| compound | space group | system | method | remark | result |
|---|---|---|---|---|---|
| scheelite-type YLF(112)/Pt₃Sn(111) interface | - | - | ML-r2SCAN+rVV10 | this method failed a lab check | work of interfacial separation per unit area 0.46 J m⁻² |
| lanthanum borate | No. 167 | Zr_La center | ML-r2SCAN with HSE06 band edges | further charges may be stable | ε(+/0) − Ev 5.02 eV |
| Sc₂HfS₅(011) surface | No. 62 | - | ML-r2SCAN+rVV10 | - | specific surface energy 0.81 J m⁻² |
| palladium(100) [Fm-3m] with a SRO(010) [Pnma] overlayer, lattice match 2 | - | - | ML-r2SCAN+rVV10 | this method failed a lab check | interface separation energy 2.60 J m⁻² |